Surrogate-model predictions

Task: estimate the estimated HSE06 result for the Ta_Al substitutional defect paired with substitutional Sr on the Al site at nearest-neighbour distance in zinc-blende AlAs (F-43m).
Answer: binding energy when E_F lies at mid-gap 0.67 eV

Q: What does ML-estimated r2SCAN give for the As_F–V_F complex, q = -1 in orthorhombic YF3?
A: The migration barrier is 2.19 eV.